ML-r2SCAN predicts that the (01-16) surface plane of Sc3Sn2N2 (P-3m1, #164) has a workfunction of 3.5 eV.
ML-r2SCAN gives Y2Al7Cu7Pd2 (P-1, #2) a ρ(300 K) of 15 μΩ·cm.
an ML model of an optimally tuned hybrid gives NdZnAsO (R-3m, #166) (remark: 4f levels left out) an estimated energy band gap of 1.7 eV.
ML-r²SCAN+rVV10 predicts that the (20-1) surface plane of Ca2ZnBiAs (P21/m, #11) has an ionization energy of 3.6 eV.
ML-r²SCAN+U predicts that TlTiVO5 (P222, #16) has a modulus of rigidity of 25 GPa.
ML-r²SCAN+rVV10 gives LuIrAs (F-43m) a modulus of rigidity of 38 GPa.
ML-r2SCAN predicts that Cs2ZnCdAs2 (C2/m, #12) (temperature: 300) has an isotope-pure κph at room temperature, averaged over directions (BTE, r2SCAN) of 0.7 W/(m K).
ML-r²SCAN with HSE06 band edges predicts that a magnesium-on-germanium substitution (MgGe) in AgSr2GeS4 (C2/m, #12) (remark: further charges may be stable) has a (0/-) acceptor level above the valence band of 0.8 eV.
ML-r²SCAN with HSE06 band edges gives a bromine-on-sulfur substitution (BrS) in IrPS (P213, #198) (remark: further charges may be stable) a (+/0) donor level above the valence band of 2.4 eV.
ML-r²SCAN+rVV10 gives C4H9PO2S (P-1, #2) a me* of 3 mₑ.
ML-r²SCAN with HSE06 band edges gives dinickel silicide/AlGaN2 (0001) (remark: this method failed a lab check) an n-SBH of 1.9 eV.
ML-r2SCAN gives ZnPt5Ga (P4/mmm, #123) a modulus of rigidity of 70 GPa.
ML-r²SCAN+rVV10 gives antimony (0001)/tin dioxide (110) (remark: this method failed a lab check) a work of separation W_sep of 0.7 J m⁻².
ML-r²SCAN+rVV10 predicts that single-layer platinum disulfide in contact with tin (101) has an unrelaxed interfacial cleavage energy of 0.5 J m⁻².
ML-r²SCAN+D3 predicts that melt-quenched amorphous Si0.19Sb0.2Te0.53Se0.08 (remark: a learned potential made the glass) has an estimated band gap excluding tail states of 1.3 eV.
ML-HSE06 gives a chlorine-on-oxygen substitution (ClO) in chromic anhydride (CrO3) (Ama2, #40) (remark: further charges may be stable) a (+/0) donor level above the valence band of 1.5 eV.